Formula & Symmetry & Functional & Remark & Result \\
\hline
single-layer GaS/Cu3Au (111) & - & ML-r2SCAN+rVV10 & - & unrelaxed interfacial cleavage energy 0.50 J/m² \\
Al3Sc (111) on MoB2 (10−14) & - & ML-r2SCAN+rVV10 & this method failed a lab check & work of separation 3.00 J/m² \\
Al8SbAs3Se4 & F-43m, No. 216 & ML-r2SCAN & - & E_f -0.63 eV/atom \\
interface of Ga0.625In0.375P with Ga0.5625Al0.4375Sb, pseudomorphic on GaSb(001) & - & ML-HSE06 + SOC & this method failed a lab check & VBO (In0.375Ga0.625P relative to Al0.4375Ga0.5625Sb) -0.39 eV \\
amorphous In55Sn29Ga16 oxide & - & ML-r2SCAN+rVV10 & a learned potential made the glass & tensile modulus 115 GPa \\
interface of GaSb0.8125As0.1875 with Mg0.75Zn0.25Se, pseudomorphic on Zn0.875Cd0.125Se(001) & - & ML-HSE06 + SOC & this method failed a lab check & VBO (GaAs0.1875Sb0.8125 relative to Zn0.25Mg0.75Se) 2.38 eV \\
single-layer phosphorene/Cu (100) & - & ML-r2SCAN+rVV10 & - & unrelaxed interfacial cleavage energy 1.61 J/m² \\
Er2ZnS4 & Pnma, No. 62 & ML-HSE06, on the structure from r2SCAN+rVV10 & - & ion-clamped dielectric constant from the HSE06 hybrid functional 5.28 \\